Surrogate-model predictions

We ran ML-predicted DFT-HSE06 on the Te-Al pair (Te<sub>O</sub>–Al<sub>Hf</sub>) in baddeleyite-type hafnium oxide and found that its E<sub>bind</sub> ((Al<sub>Hf</sub>–Te<sub>O</sub>) (q = +1) from Al<sub>Hf</sub> (q = -1) + Te<sub>O</sub> (q = +2), energy released on pairing) is 2.56 eV.